These notes report only estimates from a machine-learned model of what the named methods would give, not calculations or measurements. Some random noise has been added.

Within ML-HSE06, the neutral binding energy (referenced to the two isolated neutral defects, positive if pairing is favoured) for interstitial Na directly beside Zn substituting for Si in Si comes to about 1.44 eV.
The table lists the ML-HSE06 neutral binding energy (referenced to the two isolated neutral defects, positive if pairing is favoured) for Y occupying one Si site immediately neighbouring the Fe-on-Ge substitution in SiGe (F-43m) as 1.8 eV.
In this work, the segregation energy (best interface site versus semiconductor bulk, negative values favour pile-up) for the PtGe2/Si(110) interface with an interstitial C atom (remark: an idealized interface) at the ML-r2SCAN level is -1.8 eV.
The table lists the ML-HSE06 pairwise binding energy for one Pd atom in an interstitial position directly beside interstitial Ag in germanium (remark: all defects neutral) as 0.78 eV.
The ML-r2SCAN+rVV10 data give the relaxed work of separation (impurity left on the energetically preferred surface) for ZrO2(001) (baddeleyite structure) coated with Ir(111), with 1/2 ML of Cr at the boundary (remark: this method failed a lab check: a work of adhesion's change between two substrates) as 2.5 J/m².
